Surrogate-model predictions

surrogate r2SCAN meta-GGA gives W migration by the interstitial mechanism in ZrO2 (P42/nmc) (tetragonal, charge +1) a migration barrier of 1.84 eV.
ML-estimated r2SCAN meta-GGA gives Fe migration by the interstitial mechanism in Al2O3 (R-3c) (corundum, charge +1) a migration barrier of 2.74 eV.
ML-predicted r2SCAN meta-GGA gives H migration by the vacancy mechanism in SiC (P63mc) (4H, on Si's site, paired with a vacancy of Si, charge 0) a migration barrier of 4.05 eV.